Estimated by a model fitted to DFT

Task: estimate the estimated r²SCAN+rVV10 result for cubic YMg(100) with an orthorhombic V3B4(001) overlayer.
Answer: work of interfacial separation 2.72 J/m^2

Q: What does estimated r²SCAN+rVV10 give for cubic ZrO2(110) with a cubic ScRh3(100) overlayer (remark: this method failed a lab check: work of separation)?
A: The work of interfacial separation is 1.82 J/m^2.

Q: What does estimated r²SCAN+rVV10 give for tetragonal ZnGa2Te4(001) with a cubic LaPd3(100) overlayer (remark: this method failed a lab check: work of separation)?
A: The work of interfacial separation is 1.99 J/m^2.

Q: What does estimated r²SCAN+rVV10 give for cubic PbTiO3(100) with a rhombohedral NaYS2(10-14) overlayer?
A: The work of interfacial separation is 1.77 J/m^2.

Task: estimate the estimated r²SCAN+rVV10 result for Fm-3m Th(111) on Immm Sr2PdO3(001) (remark: this method failed a lab check: work of separation).
Answer: work of interfacial separation 1.55 J/m^2

Task: estimate the estimated r²SCAN+rVV10 result for cubic KMgH3(110) with a hexagonal MgB2(10-11) overlayer (remark: this method failed a lab check: work of separation).
Answer: work of interfacial separation 1.42 J/m^2

Q: What does estimated r²SCAN+rVV10 give for Ibam Ba2ZnBi2(110) on R-3m RbErS2(0001)?
A: The work of interfacial separation is 0.61 J/m^2.

Task: estimate the estimated r²SCAN+rVV10 result for C2/m Sc2Si2O7(010) on P63mc ZnO(0001)A.
Answer: work of interfacial separation 1.82 J/m^2

Q: What does estimated r²SCAN+rVV10 give for cubic LuS(100) with an orthorhombic TaIrTe4(001) overlayer?
A: The work of interfacial separation is 0.76 J/m^2.

Q: What does estimated r²SCAN+rVV10 give for hexagonal Tm(10-11) with a hexagonal Ti2GaC(0001) overlayer?
A: The work of interfacial separation is 3.36 J/m^2.

Task: estimate the estimated r²SCAN+rVV10 result for I4/mcm Zr2Si(101) on I4/mcm CoSn2(101).
Answer: work of interfacial separation 3.1 J/m^2

Q: What does estimated r²SCAN+rVV10 give for B-ended aluminium diboride-structured MgB2(0001) with an Au(001) overlayer (remark: this method has passed no lab check, and failed one on pairs that react)?
A: The work of separation (WoS) is 2.88 J/m^2.

Q: What does estimated r²SCAN+rVV10 give for rhombohedral TeO3(01-12) with an orthorhombic Sr2Si(100) overlayer?
A: The work of interfacial separation is 4.52 J/m^2.

Task: estimate the estimated r²SCAN+rVV10 result for cubic YPt3(100) with a cubic Ag(100) overlayer.
Answer: work of interfacial separation 3.55 J/m^2

Q: What does estimated r²SCAN+rVV10 give for Im-3m Cr(100) on Cmce Ba2PdF6(100) (remark: this method failed a lab check: work of separation)?
A: The work of interfacial separation is 1.17 J/m^2.

Q: What does estimated r²SCAN+rVV10 give for tetragonal Nb3Si(100) with a cubic Fe(110) overlayer?
A: The work of interfacial separation is 4.18 J/m^2.

Q: What does estimated r²SCAN+rVV10 give for orthorhombic SrZnO2(001) with a rhombohedral PdCoO2(0001) overlayer (remark: this method failed a lab check: work of separation)?
A: The work of interfacial separation is 2.13 J/m^2.

Task: estimate the estimated r²SCAN+rVV10 result for R-3 Mo3Te4(01-12) on Fm-3m Ni(100).
Answer: work of interfacial separation 1.42 J/m^2

Task: estimate the estimated r²SCAN+rVV10 result for orthorhombic Zr3AlN(001) with an orthorhombic Ru5Si3(100) overlayer.
Answer: work of interfacial separation 4.38 J/m^2

Task: estimate the estimated r²SCAN+rVV10 result for tetragonal Bi2O2Se(112) with a hexagonal MoP(0001) overlayer (remark: this method failed a lab check: work of separation).
Answer: work of interfacial separation 2.72 J/m^2

Q: What does estimated r²SCAN+rVV10 give for P63/mmc PtSn(10-10) on Cmcm NbB(010)?
A: The work of interfacial separation is 3.25 J/m^2.

Q: What does estimated r²SCAN+rVV10 give for Fm-3m Pd(100) on R-3m SnSb2Te4(0001) (remark: this method failed a lab check: work of separation)?
A: The work of interfacial separation is 2.14 J/m^2.

Task: estimate the estimated r²SCAN+rVV10 result for tetragonal CoPt(101) with a hexagonal Hf2S(0001) overlayer.
Answer: work of interfacial separation 4.62 J/m^2

Task: estimate the estimated r²SCAN+rVV10 result for orthorhombic Li2PdO2(001) with a cubic Co(111) overlayer (remark: this method failed a lab check: work of separation).
Answer: work of interfacial separation 1.01 J/m^2

Q: What does estimated r²SCAN+rVV10 give for B-ended aluminium diboride-structured TiB2(0001) with a Pt3Sn(111) overlayer (remark: this method has passed no lab check, and failed one on pairs that react)?
A: The work of separation (WoS) is 3.39 J/m^2.

Q: What does estimated r²SCAN+rVV10 give for tetragonal CdGeAs2(110) with a hexagonal WC(10-11) overlayer (remark: this method failed a lab check: work of separation)?
A: The work of interfacial separation is 2.52 J/m^2.

Task: estimate the estimated r²SCAN+rVV10 result for I4/mmm TiGa3(001) on Fm-3m TbAs(100).
Answer: work of interfacial separation 1.53 J/m^2

Q: What does estimated r²SCAN+rVV10 give for R-3m YOF(0001) on P63/mmc MoS2(0001)?
A: The work of interfacial separation is 0.25 J/m^2.

Q: What does estimated r²SCAN+rVV10 give for FeB-structured HfSi(111) with a Cu3Au(111) overlayer (remark: this method has passed no lab check, and failed one on pairs that react)?
A: The work of separation (WoS) is 2.82 J/m^2.

Task: estimate the estimated r²SCAN+rVV10 result for cubic GaP(110) with a hexagonal Ta4AlC3(0001) overlayer (remark: this method failed a lab check: work of separation).
Answer: work of interfacial separation 3.04 J/m^2

Q: What does estimated r²SCAN+rVV10 give for orthorhombic InGaN2(100) [wurtzite (11-20)] with a rhombohedral CuAlO2(01-12) overlayer?
A: The work of interfacial separation is 1.39 J/m^2.

Task: estimate the estimated r²SCAN+rVV10 result for cubic SnTe(100) with a tetragonal AuI(001) overlayer.
Answer: work of interfacial separation 0.25 J/m^2